LaScxIn1−xO3 (x = 0.5)–BaxPb1−xZrO3 (x = 0.5) heterointerface on a (001) SrSnO3 substrate
functional: an ML model of a dielectric-dependent hybrid + spin-orbit coupling
remark: this method failed a lab check
CBO (second layer − the first layer): -1.79 eV

BaTiO3/PbTiO3 on NdGaO3(001)
functional: an ML model of a dielectric-dependent hybrid + spin-orbit coupling
remark: this method failed a lab check
CBO (second layer − the first layer): 0.06 eV

BiLuO3–La0.5Bi0.5In0.5Y0.5O3 heterointerface on a (001) BaTi0.25Ge0.75O3 substrate
functional: an ML model of a dielectric-dependent hybrid + spin-orbit coupling
remark: this method failed a lab check
CBO (second layer − the first layer): 0.35 eV

BiGaO3–BaxPb1−xTiO3 (x = 0.5) heterointerface on a (001) SrZrO3 substrate
functional: an ML model of a dielectric-dependent hybrid + spin-orbit coupling
remark: this method failed a lab check
CBO (second layer − the first layer): -0.30 eV